Surrogate-model predictions for known or invented materials (not first-principles results):

With ML-HSE06 on a learned potential's paths, we obtain for Ga migration by the interstitial mechanism in GaSbTe (space group Pbam) (charge: 2, path: the easiest) a migration barrier of 0.54 eV.